Learned estimates of DFT results for real and hypothetical materials (not calculations):

compound  method  specific mass [g/cc]
amorphous (SiO2)0.721(Al2O3)0.163(TiO2)0.116  an ML model of a learned potential  2.37
amorphous Si21Te5Se20S54 (at.%)  an ML model of a learned potential  2.39
amorphous Al14Ge12Sb5Se69 (at.%)  an ML model of a learned potential  4.11
amorphous (Al2O3)0.649(SiO2)0.246(La2O3)0.105  an ML model of a learned potential  3.37
amorphous Si66Al15Y13Sc6 oxide  an ML model of a learned potential  2.72
amorphous (La2O3)0.533(SiO2)0.333(Nb2O5)0.133  an ML model of a learned potential  5.50
amorphous Ag37Si14Sb10Te34Se5  an ML model of a learned potential  5.19
amorphous (SiO2)0.71(Ta2O5)0.206(Sc2O3)0.084  an ML model of a learned potential  3.98
amorphous Ge24As7Se69  an ML model of a learned potential  3.93
amorphous (Al2O3)0.77(Ta2O5)0.19(Sc2O3)0.04  an ML model of a learned potential  4.30
amorphous Si68Y32 oxynitride with 9% N  an ML model of a learned potential  3.30
amorphous Si11Sb22Se67 (at.%)  an ML model of a learned potential  4.45
amorphous Ge30Te56Se14 (at.%)  an ML model of a learned potential  5.07
amorphous Si29As11Te60 (at.%)  an ML model of a learned potential  4.38
amorphous La0.56Si0.44O1.209N0.341  an ML model of a learned potential  5.02
amorphous Ga35Se65  an ML model of a learned potential  4.47
amorphous Ga27Si16Te20Se37 (at.%)  an ML model of a learned potential  4.25
amorphous Ge16Sb6Se33S45 (at.%)  an ML model of a learned potential  3.27
amorphous (Sc2O3)0.259(SiO2)0.519(Al2O3)0.222  an ML model of a learned potential  2.93
amorphous (Ga2O3)0.755(MgO)0.182(Al2O3)0.064  an ML model of a learned potential  4.08
amorphous Ge68Ta25Ti7 oxide  an ML model of a learned potential  4.22
amorphous Si0.65Y0.3Ti0.05O1.611N0.159  an ML model of a learned potential  3.28
amorphous Ga18As9Sb14Se59 (at.%)  an ML model of a learned potential  4.83
amorphous Sb11Se80S9 (at.%)  an ML model of a learned potential  4.24